Estimates from a network trained on simulations.

According to ML-r2SCAN+rVV10, Br6NaTlZr (space group P-31c) has an E_coh of 3.52 eV per atom.